compound	space group	theory	Poisson ratio
YLa3	R-3m, #166	ML-r2SCAN	0.243